Learned estimates of DFT results for real and hypothetical materials (not first-principles results)

crystal  space group  functional  density of states at the Fermi level [per eV per atom]
CaTa3  Cmcm  ML-DFT-r2SCAN  0.9
ZrNiIrPt  Pmmm  ML-DFT-r2SCAN  0.42